{"compound": "C4H14Br2N2", "space_group": "P21/c, No. 14", "method": "ML-r2SCAN+rVV10", "mh [m₀]": 4.4}